ML estimates for possibly hypothetical materials (not calculations)

Task: estimate the ML-r²SCAN result for LaGeAsO$_{6}$ (Fdd2, no. 43).
Answer: maximum piezoelectric energy-harvesting figure of merit (FOM) 2.55 GPa

Task: estimate the ML-r²SCAN result for Be3AsO4Br (P63mc).
Answer: maximum piezoelectric energy-harvesting figure of merit (FOM) 0.75 GPa

Task: estimate the ML-r2SCAN+U and HSE06 result for InAlPbF$_{6}$ (P1, no. 1).
Answer: maximum piezoelectric energy-harvesting figure of merit (FOM) 3.33 GPa

Task: estimate the ML-r2SCAN+rVV10 and r2SCAN result for Ga4SnSb2Te (I-42m).
Answer: maximum piezoelectric energy-harvesting figure of merit (FOM) 0.55 GPa

Task: estimate the ML-r2SCAN+rVV10 and r2SCAN result for B$_{10}$H$_{24}$BrN$_{2}$NaO$_{5}$ (C2, no. 5).
Answer: maximum piezoelectric energy-harvesting figure of merit (FOM) 0.61 GPa

Q: What does ML-r²SCAN give for LiInP2O7 (P21)?
A: The maximum piezoelectric energy-harvesting figure of merit (FOM) is 0.68 GPa.

Task: estimate the ML-r²SCAN result for NbScZn$_{2}$Te$_{6}$ (R3, no. 146).
Answer: maximum piezoelectric energy-harvesting figure of merit (FOM) 0.55 GPa

Q: What does ML-r²SCAN give for Al$_{2}$NbO$_{8}$P (P2$_{1}$2$_{1}$2, no. 18)?
A: The maximum piezoelectric energy-harvesting figure of merit (FOM) is 0.95 GPa.

Q: What does ML-r²SCAN give for BiAc3O6 (C2)?
A: The maximum piezoelectric energy-harvesting figure of merit (FOM) is 3.88 GPa.

Q: What does ML-r2SCAN+U and HSE06 give for Fe$_{4}$MgWO$_{8}$ (F-43m, no. 216)?
A: The maximum piezoelectric energy-harvesting figure of merit (FOM) is 0.33 GPa.

Task: estimate the ML-r2SCAN+rVV10 and r2SCAN result for ordered AlSb$_{0.5}$P$_{0.5}$ (P-4m2, no. 115).
Answer: maximum piezoelectric energy-harvesting figure of merit (FOM) 0.01 GPa

Q: What does ML-r2SCAN+U and HSE06 give for Zn2CoN4 (P4122)?
A: The maximum piezoelectric energy-harvesting figure of merit (FOM) is 0.23 GPa.